Surrogate-model predictions

Crystal, Symmetry, System, Method, "Binding energy, neutral complex from neutral partners [eV]"
diamond cubic Si, Fd-3m, Ti replacing a Si atom next to the Si vacancy, ML-predicted HSE06, 1.21